Estimated by a model fitted to DFT

Crystal & System & Functional & Binding energy (positive if they attract) (Fermi level at the host's own trapped hole's level) [eV] \\
\hline
monoclinic ZrO2 & lanthanum in place of one zirconium atom next to interstitial manganese & surrogate HSE06 & 0.23 \\